Surrogate-model predictions

With ML-estimated HSE06, we obtain for Ba substituting for Cd next to a Ni interstitial in zinc-blende CdTe (remark: shallow levels aren't counted) an energy of the +2/+1 transition above the valence band top of 0.42 eV.
With ML-estimated HSE06, we obtain for the 1NN complex of one Pd atom in place of a host C atom with an interstitial O atom in 4H-SiC a binding energy of the +2 complex of 1.45 eV.
With ML-estimated HSE06, we obtain for Sn substituting for Zn with Se occupying one Te site as its nearest neighbour in ZnTe in F-43m (remark: shallow levels aren't counted) a +2/0 ionization level above the VBM of 0.83 eV.
Calculations on a complex of a Be_i interstitial and a Ni_i interstitial in anatase TiO2 in I41/amd with ML-HSE06 yield a binding energy associated with Be_i(+2) + Ni_i(+2) → Be_i–Ni_i(+4) of -0.34 eV.
Calculations on Sr migration by the vacancy mechanism in ZnO in P63mc (wurtzite, on Zn's site, paired with a vacancy of Zn, charge -2) with ML-r2SCAN yield a migration enthalpy of 1.47 eV.
Calculations on the interstitial Mn atom with charge +3 in GaN in P63mc (wurtzite) with surrogate r2SCAN yield a kinetic barrier to long-range diffusion of 1.28 eV.
Calculations on vanadium migration by the interstitial mechanism in BeO in P63mc (wurtzite, charge +5) with ML-hybrid DFT (HSE06) yield a migration barrier of 2.6 eV.
With ML-estimated HSE06, we obtain for a complex of substitutional Se on the O sublattice and an extra, interstitial Ge atom in tetragonal GeO2 (remark: shallow levels aren't counted) a transition level above valence band (+4/+2) of 2.26 eV.
Calculations on a C atom occupying an O site next to substitutional Na on the Zr sublattice in Hf0.5Zr0.5O2 in hafnia's polar orthorhombic form, with Hf and Zr in alternate (001) planes with ML-estimated HSE06 yield a binding energy (positive if they attract) (Fermi level at mid-gap) of 3.33 eV.
Calculations on the Cl interstitial adjacent to C occupying one Ge site in diamond-cubic Ge in Fd-3m with ML-predicted HSE06 yield an energy released by the reaction C_Ge(0) + Cl_i(0) → C_Ge–Cl_i(0) of 0.55 eV.
With ML-predicted r2SCAN, we obtain for the -6 state of Zr-site Ca with an adjacent Zr vacancy in tetragonal ZrO2 a hopping barrier for long-range diffusion of 2.88 eV.
With surrogate HSE06, we obtain for a nearest-neighbor pair of gallium at a silicon site and a barium atom occupying a silicon site in orthorhombic Si2N2O (remark: shallow levels aren't counted) a E(-1/-2) − E_VBM of 2.85 eV.